Throughout this document, values are a machine-learned model's estimates of what the named functional would produce, not calculations or measurements. Some random noise has been added.

For the best-site segregation energy (interface minus semiconductor interior) of substitutional B on the Si site sitting between the Mo₃Ga film and the Si(110) surface (remark: an idealized interface), estimated r²SCAN yields -1.4 eV.
Question: For Rh₂Ge (Co2Si type) on Ge(111) with Cl at an interstitial site at the interface (remark: an idealized interface), what is the bulk-to-interface segregation energy in estimated r²SCAN? Answer: -2.4 eV.
Question: For Ge occupying one Si site at the junction of Sr₅Ge₃ and Si(110) (remark: an idealized interface), what is the interfacial segregation energy (energy at the preferred interface site, taking the semiconductor interior as zero) in estimated r²SCAN? Answer: about -0.3 eV.
The segregation energy (final minus initial energy as the dopant leaves the semiconductor interior for the best interface site) that estimated r²SCAN assigns to one Cl atom in an interstitial position at the interface of Si(001) with an overlayer of WGe₂ (remark: an idealized interface) is -3.8 eV.
The short answer is that the estimated r²SCAN interfacial dopant segregation energy for an interface between Yb₃Si₅ and Ge(001) containing one Ag atom in an interstitial position (remark: an idealized interface) is -1.3 eV.
For the bulk-to-interface segregation energy for substitutional Si at the interface that Ge(001) forms with Y (remark: an idealized interface), the estimated r²SCAN value is -0.2 eV.
Within the estimated r²SCAN approximation, the interface segregation energy (lowest-energy interface site minus semiconductor bulk site) for the Mo (bcc)/SiGe(001) interface with the C_i defect (remark: an idealized interface) takes the value about -2.1 eV.
Estimated r²SCAN predicts the minimum segregation energy (interface minus semiconductor interior, at the most favourable site) for the In-on-Si substitution at the interface of SiGe(001) with an overlayer of Au (remark: an idealized interface) to be -0.7 eV.
Next is the Na_i defect at the buried interface of Rh₂Ge-covered Si(001) (remark: an idealized interface), where estimated r²SCAN puts the segregation energy per dopant atom at -2.28 eV.
For the segregation energy (negative when the best interface site is more stable than a site inside the semiconductor) for the Cu interstitial at the plane of contact between Y₅Ge₃ and Si(001) (remark: an idealized interface), the estimated r²SCAN value is about -1.2 eV.
